compound & theory & remark & ideal work of separation (W$_{sep}$) [J m-2] \\
\hline
Mo$_2$N (001) (anti-anatase type) with a Rh (001) overlayer & ML-r2SCAN+rVV10 & this method failed a lab check & 4.41 \\
Pd(111) on PdCoO2(01−12) (delafossite structure) & ML-r2SCAN+rVV10 & this method failed a lab check & 2.16 \\
NaTaO$_3$ (120) (orthorhombic perovskite type) with a Rh (111) overlayer & ML-r2SCAN+rVV10 & this method failed a lab check & 1.02 \\
Y$_2$O$_3$ (110) (bixbyite type) with an Al (111) overlayer & ML-r2SCAN+rVV10 & this method failed a lab check & 1.22 \\
Al3Sc(111) on C-ended WC(0001) (tungsten carbide structure) & ML-r2SCAN+rVV10 & this method failed a lab check & 5.41 \\
YF$_3$ (111) (β-YF3 type) with an Al (001) overlayer & ML-r2SCAN+rVV10 & this method failed a lab check & 0.46 \\
Sn-ended Zr$_2$SnC (0001) (211 MAX type) with a Co (0001) overlayer & ML-r2SCAN+rVV10 & this method failed a lab check & 3.08 \\
CoSi$_2$ (111) (fluorite type) with a Pd (001) overlayer & ML-r2SCAN+rVV10 & this method failed a lab check & 4.32 \\
TiAl-ended Ti$_3$AlN (001) (antiperovskite type) with a Tl (0001) overlayer & ML-r2SCAN+rVV10 & this method failed a lab check & 1.55 \\
TiC (001) (rock salt type) with an Ir (111) overlayer & ML-r2SCAN+rVV10 & this method failed a lab check & 3.60 \\
Ni$_2$Si (100) (Co2Si type) with a Sr (111) overlayer & ML-r2SCAN+rVV10 & this method failed a lab check & 2.29 \\
Ti-ended Ti$_3$SiC$_2$ (0001) (312 MAX type) with a Ni (001) overlayer & ML-r2SCAN+rVV10 & this method failed a lab check & 5.47 \\
Ti-ended Ti$_5$Si$_3$ (10$\bar{1}$1) (Mn5Si3 type) with an Au (111) overlayer & ML-r2SCAN+rVV10 & this method failed a lab check & 3.35 \\
VN (001) (rock salt type) with a CuAu (101) overlayer & ML-r2SCAN+rVV10 & this method failed a lab check & 1.63 \\
La$_2$SiO$_5$ ($\bar{1}$01) (X1 oxyorthosilicate type) with a Ti (0001) overlayer & ML-r2SCAN+rVV10 & this method failed a lab check & 1.86 \\
Mo$_2$C (101) (ζ-Fe2N type) with a Ga (010) overlayer & ML-r2SCAN+rVV10 & this method failed a lab check & 2.98 \\